| formula | functional | remark | W_sep [J/m2] |
|---|---|---|---|
| As2O3 homobilayer | ML-r2SCAN+rVV10 | this method failed a lab check | 0.28 |
| AgIO3 homobilayer | ML-r2SCAN+rVV10 | this method failed a lab check | 0.74 |
| SGe homobilayer | ML-r2SCAN+rVV10 | this method failed a lab check | 0.44 |
| ThTe2Br2 homobilayer | ML-r2SCAN+rVV10 | this method failed a lab check | 0.23 |